Machine-learning estimates, not calculations

| compound | method | remark | interfacial work of separation [J/m2] |
|---|---|---|---|
| cubic LuRh₂ (100) on top of orthorhombic Bi₂TeO₅ (100) | ML-estimated r2SCAN+rVV10 | this method failed a lab check: work of separation | 2.12 |
| cubic cobalt disilicide (111) on top of trigonal silicon ditelluride (101̄0) | ML-estimated r2SCAN+rVV10 | - | 1.34 |